Values estimated by a neural network:

1. Ru2RhAu3 in #65: ML-r2SCAN bulk modulus 201 GPa
2. Ti11NiSi24 in #25: ML-PBEsol bulk modulus 146 GPa
3. Rb2YTa2O7Cl in I4/mmm: ML-r2SCAN bulk modulus 74 GPa
4. Y2Ta3V3Ir2Pt2 in #15: ML-r2SCAN bulk modulus 187 GPa
5. K2TeS in #36: ML-r2SCAN+rVV10 bulk modulus 18 GPa
6. CaLaMg14Al10 in Cm: ML-r2SCAN bulk modulus 52 GPa
7. EuMn6AgSe9 in R-3: ML-r2SCAN bulk modulus 56 GPa
8. CaSnSe2F in #129: ML-r2SCAN bulk modulus 46 GPa
9. Y3Ag2Au in P-31m: ML-r2SCAN bulk modulus 78 GPa
10. Nb4CoCuSn4 in R3m: ML-PBEsol bulk modulus 143 GPa
11. HfZrMnRu in P4mm: ML-r2SCAN bulk modulus 127 GPa
12. La2CuS4 in #14: ML-r2SCAN bulk modulus 64 GPa
13. LaYAl2O6 in #6: ML-r2SCAN bulk modulus 203 GPa
14. Sc3HfC2 in #166: ML-r2SCAN bulk modulus 99 GPa
15. NbNi2Ir in #63: ML-r2SCAN bulk modulus 263 GPa
16. NbIn31Sb32 in #215: ML-r2SCAN bulk modulus 44 GPa